Sr4GeAs4 (space group P-43n) by ML-r2SCAN+rVV10 shifted to the HSE06 gap → optical constant n at 589 nm 3.66
K6Ra6CuSi2Sn3O20 (space group P-1) by ML-r2SCAN shifted to the HSE06 gap → optical constant n at 589 nm 1.78